Machine-learning estimates, not calculations

crystal & functional & remark & ideal work of separation [J/m2] \\
\hline
Fm-3m La(111) on P21/c MoO2(100) & ML-r²SCAN+rVV10 & - & 2.78 \\
TiRe(111)/Al(100) & ML-r²SCAN+rVV10 & - & 4.92 \\
ZrMo2(111)/Sr2Si(100) & ML-r²SCAN+rVV10 & this method failed a lab check: work of separation & 2 \\
P4/nmm CaHCl(001) on Ibam Na3AgO2(001) & ML-r²SCAN+rVV10 & - & 0.23 \\
Ti3SiC2(0001)/K(100) & ML-r²SCAN+rVV10 & - & 1.35 \\
Cmcm HfSi2(010) on P4/mbm Hf3Si2(100) & ML-r²SCAN+rVV10 & - & 3.9 \\
Pm-3m HoRh(110) on Pnma LaYO3(001) & ML-r²SCAN+rVV10 & this method failed a lab check: work of separation & 2 \\
Ir(110)/Ag(100) & ML-r²SCAN+rVV10 & - & 3.15 \\
Hf(10-11)/NiGe(001) & ML-r²SCAN+rVV10 & - & 4.25 \\
Cd(0001)/TlBiS2(10-14) & ML-r²SCAN+rVV10 & this method failed a lab check: work of separation & 0.59 \\
WTe2(001)/ScNi2(110) & ML-r²SCAN+rVV10 & - & 1.68 \\
FeAs2(001)/BaSnO3(110) & ML-r²SCAN+rVV10 & - & 1.56 \\
Pt3Sn(111) coating on Ga2O3(010) (β-gallia type) & ML-r²SCAN+rVV10 & this method failed a lab check: a work of adhesion's change between two substrates & 1.68 \\
Nb3B4(101)/Ga2Te5(100) & ML-r²SCAN+rVV10 & this method failed a lab check: work of separation & 2.09 \\
Ta2Ni(110)/CaBr2(100) & ML-r²SCAN+rVV10 & this method failed a lab check: work of separation & 1.15 \\
Pa-3 CuS2(110) on Pm-3m MgAu(100) & ML-r²SCAN+rVV10 & - & 2.92 \\
Fddd BaAu2P4(011) on P-3m1 SnSe2(0001) & ML-r²SCAN+rVV10 & - & 0.48 \\
MgAg(100)/AuBr(001) & ML-r²SCAN+rVV10 & this method failed a lab check: work of separation & 1.21 \\
RbHoS2(0001)/RbSmO2(10-14) & ML-r²SCAN+rVV10 & - & 0.4 \\
NdHg(110)/LaRh2(110) & ML-r²SCAN+rVV10 & - & 2.87 \\
LaCuO2(11-20)/RbLuO2(0001) & ML-r²SCAN+rVV10 & - & 0.48 \\
Sr2TiO4(001)/GaP(100) & ML-r²SCAN+rVV10 & - & 1.25 \\
Ti2AlC(0001)/Hf3Ge2(111) & ML-r²SCAN+rVV10 & - & 3.58 \\
AlAs(111)B/K2PdCl4(100) & ML-r²SCAN+rVV10 & - & 0.45 \\
YH2(111)/SnS2(0001) & ML-r²SCAN+rVV10 & this method failed a lab check: work of separation & 2.12 \\
P63/mcm Zr5Al3C(10-10) on R3m BaTiO3(11-20) & ML-r²SCAN+rVV10 & this method failed a lab check: work of separation & 1.89 \\
Zr3AlN(001)/AuSn4(001) & ML-r²SCAN+rVV10 & - & 2.11 \\
Rh(111) coating on orthorhombic perovskite-type YAlO3(001) & ML-r²SCAN+rVV10 & this method failed a lab check: a work of adhesion's change between two substrates & 1.72 \\
Bi3Se4(0001)/Ho2O2Se(01-11) & ML-r²SCAN+rVV10 & this method failed a lab check: work of separation & 0.32 \\
Co2FeSi(111)/PbI2(0001) [4H polytype] & ML-r²SCAN+rVV10 & this method failed a lab check: work of separation & 0.95 \\
Na(110) coating on CrB-type NbB(111) & ML-r²SCAN+rVV10 & this method has passed no lab check, and failed one on pairs that react & 1.32 \\
MgSiAs2(101)/KZnF3(110) & ML-r²SCAN+rVV10 & - & 0.94 \\